Learned estimates of DFT results for possibly hypothetical materials

Be2PbSiP4 (space group I-4) was studied in ML-HSE06, where its ion-clamped dielectric constant equals 10.7.
Na2MgGa4Ag2S9 (space group P21) was studied in ML-r2SCAN, where its r2SCAN electronic dielectric constant equals 4.89.
Within ML-r2SCAN, Sr8BiSb3Se2 (space group C2, No. 5) is found to have a r2SCAN electronic dielectric constant of 7.80.
γ-Ni2SiO4 was studied in ML-HSE06, on the structure from r²SCAN+U, where its ion-clamped dielectric constant equals 3.81.
AgAlTe2 (space group I-42d) was studied in ML-r2SCAN, where its r2SCAN electronic dielectric constant equals 7.63.
Within ML-HSE06, Y36W5MoO72 (space group P-1, No. 2) is found to have an ion-clamped dielectric constant of 3.99.
Within ML-HSE06, Cs2TiW3O12 (space group Pm) is found to have an ion-clamped dielectric constant of 4.32.
Within ML-r2SCAN, Mg3TeSe2 (space group P31) is found to have a r2SCAN electronic dielectric constant of 4.52.